Estimated by a model fitted to DFT

Calculations on Ni_Ga–Cu_Ga in zinc-blende gallium arsenide with ML-predicted HSE06 yield a complex binding energy for Cu_Ga⁰ + Ni_Ga⁻¹ -> (Cu_Ga-Ni_Ga)⁻¹ (positive if bound) of 0.15 eV.
With surrogate HSE06, we obtain for Y_Hf–Cu_Zr in ordered Hf₀.₅Zr₀.₅O₂ (space group Pc, monoclinic) (ordered alloy) a complex binding energy for Fermi level in the middle of the gap (positive if bound) of -0.07 eV.